Neural-network predictions for known or invented materials (not calculations)

ML-HSE06 predicts that Cs$_{2}$Bi$_{2}$NpSe$_{6}$ in C2/m, no. 12 has an estimated E$_{gap}$ of 2.1 eV.

ML-r2SCAN+rVV10 gives monolayer GaTe on Td-MoTe2 an ideal work of separation (unrelaxed) of 0.2 J/m^2.